Predictions of a model fitted to DFT for known or invented materials (not calculations).

Task: estimate the ML-DFT (r2SCAN) result for triclinic Ca2Al6ZnGaCu2 [P1].
Answer: bulk modulus K 75 GPa